Task: estimate the ML-r²SCAN with hybrid band edges result for the Si$_{0.8}$Hf$_{0.2}$O$_{1.71}$N$_{0.19}$/GaN insulator-semiconductor interface (remark: a learned potential made the glass; this method failed a lab check).
Answer: electron barrier 3.43 eV

Task: estimate the ML-r²SCAN with hybrid band edges result for the Nb$_{0.6}$Lu$_{0.4}$O$_{2.1}$/GaN insulator-semiconductor interface (remark: a learned potential made the glass; this method failed a lab check).
Answer: electron barrier 1.00 eV

Task: estimate the ML-r²SCAN with hybrid band edges result for amorphous Zr0.8Y0.2O1.9 on GaN (remark: a learned potential made the glass; this method failed a lab check).
Answer: electron barrier 1.37 eV

Task: estimate the ML-r²SCAN with hybrid band edges result for the Al$_{0.7}$Zr$_{0.3}$O$_{1.2}$N$_{0.3}$/WS$_2$ monolayer insulator-semiconductor interface (remark: a learned potential made the glass; this method failed a lab check).
Answer: electron barrier 1.55 eV